Learned estimates of DFT results for real and hypothetical materials

crystal & space group & theory & distance to the next conduction band [eV] \\
\hline
PtSnS$_4$ & C2/m & ML-r2SCAN+rVV10 & 0.55 \\
Ba$_3$TeO$_6$ & P2$_1$/c & ML-r²SCAN & 0.21 \\
BaSe & Fm-3m & ML-r2SCAN+rVV10 & 3.05 \\
SrMg$_2$ZnF$_8$ & P2/m & ML-r²SCAN & 2.62 \\
LiB$_2$CuO$_2$Te$_2$ & Pc & ML-r²SCAN & 0.39 \\
RbAlV$_2$O$_7$ & P-1 & ML-r²SCAN & 0.03 \\
CsRbNaH$_3$ & P2 & ML-r2SCAN+rVV10 & 0.46 \\
MgGdGa$_3$O$_7$ & Cmm2 & ML-r²SCAN & 1.79 \\
Rb$_2$AgBr$_3$ & Pnma & ML-r2SCAN+rVV10 & 0.74 \\
CaBi2S4 & Cccm & ML-r2SCAN+rVV10 & 0.16 \\
BaH2SO2F4 & Pmn21 & ML-r²SCAN & 0.09 \\
NaAgCaI4 & P4/n & ML-r2SCAN+rVV10 & 0.25 \\
K$_2$TeS$_3$ & C2/c & ML-r2SCAN+rVV10 & 0.07 \\
C$_6$H$_{14}$TlPI$_2$O$_4$ & P2$_1$/m & ML-r2SCAN+rVV10 & 0.03 \\
ZnInBTe$_2$Se$_2$ & P1 & ML-r2SCAN+rVV10 & 0.52 \\
CdCuO$_2$ & I-42d & ML-r²SCAN & 1.60 \\
AcAsO2Se & Cmcm & ML-r²SCAN & 0.29 \\
K$_7$P$_6$Br$_4$ & P2$_1$/c & ML-r²SCAN & 0.02 \\
Zn3Mn6O11 & P-3m1 & ML-r²SCAN & 0.12 \\
C5H5NO5S & P212121 & ML-r2SCAN+rVV10 & 0.00 \\
Lu$_4$(Ir$_4$O$_{10}$)(SO$_4$)$_4$ & P-1 & ML-r²SCAN & 0.12 \\
MgAl2Se4 & Pc & ML-r2SCAN+rVV10 & 0.40 \\
InPSeS$_3$ & P1 & ML-r²SCAN & 0.44 \\
CH$_2$HgN$_5$ & P2$_1$/c & ML-r2SCAN+rVV10 & 0.14 \\
Bi5AgSe8 & F-43m & ML-r2SCAN+rVV10 & 0.11 \\
Na2AuSb & Cmcm & ML-r2SCAN+rVV10 & 0.36 \\
Dy$_2$TeSe$_2$ & Pnma & ML-r2SCAN+rVV10 & 0.46 \\
Na$_2$GeICl$_3$ & Imm2 & ML-r2SCAN+rVV10 & 0.44 \\
Tl$_4$In$_2$SnBr$_4$Cl$_4$ & P-1 & ML-r2SCAN+rVV10 & 0.31 \\
K$_7$CaSnP$_5$ & C2/m & ML-r²SCAN & 0.41 \\
Er(OH)Se & P3m1 & ML-r²SCAN & 1.46 \\
Rb$_4$LiCl$_5$ & Immm & ML-r²SCAN & 1.23 \\